crystal; space group; case; method; energy to exchange two nearby atoms [eV]
Ta4Al3Fe3Si24Pd9; Pnma; Al and Pd on each other's sites, charge: 0; ML-r²SCAN; 0.93
ordered MgTe₀.₇₅Se₀.₂₅; No. 115; Mg_Se + Se_Mg antisite pair, charge: 0; ML-r²SCAN; 6.40
Zr₃InC (zirconium indium carbide); No. 221; C_In + In_C antisite pair, charge: 0; ML-r²SCAN; 6.96
Bi-Mn-Sc compound BiMn₂Sc; No. 123; Mn_Bi + Bi_Mn antisite pair, charge: 0; ML-r²SCAN; 1.45
Zr-Nb-In compound Zr₂Nb₄In; No. 65; Zr_In + In_Zr antisite pair, charge: 0; ML-r²SCAN+rVV10; 0.34
ordered W₀.₅Mo₀.₅Al; No. 99; Mo_W + W_Mo antisite pair, charge: 0; ML-r²SCAN; -0.25
Nb-Ru compound Nb₃Ru; No. 223; Ru_Nb + Nb_Ru antisite pair, charge: 0; ML-r²SCAN; 0.98
Sr-Ag-Ga compound SrAg₉Ga₂; No. 141; Ag_Sr + Sr_Ag antisite pair, charge: 0; ML-r²SCAN; 1.64
Hf₃Al₂O (hafnium aluminum oxide); No. 213; Al_Hf + Hf_Al antisite pair, charge: 0; ML-r²SCAN; 2.64
ScAuIrSi₂ (scandium gold iridium silicide); No. 119; Ir_Au + Au_Ir antisite pair, charge: 0; ML-r²SCAN; -0.10
NdNbO4; C2/c; Nd/Nb site exchange, charge: 0; ML-r²SCAN; 3.11
RaNb8Si6Te4O38; P-1; Si and Te on each other's sites, charge: 0; ML-r²SCAN; 3.27
La₄ZnTe₃ (lanthanum zinc telluride); No. 221; Zn_Te + Te_Zn antisite pair, charge: 0; ML-r²SCAN; 2.04
Si₂₀H₂₀F₆O₄PS₁₂; No. 2; F_O + O_F antisite pair, charge: 0; ML-r²SCAN+rVV10; 1.61
Ta₉PO₂₅; No. 82; Ta_P + P_Ta antisite pair, charge: 0; ML-r²SCAN; 1.77
Re₃Ge₂S₈; No. 164; Ge_S + S_Ge antisite pair, charge: 0; ML-r²SCAN+rVV10; 2.86